Learned estimates of DFT results (not simulated directly).

crystal	space group	functional	result
MnNiIrGa	I-4m2	ML-DFT-r2SCAN	spectral reflectance R(λ) at 450 nm 58 %
Li₄Mg₄Si₃As₈	P2₁	ML-r²SCAN shifted to the HSE06 gap	direct absorption coefficient at 589 nm 0 per μm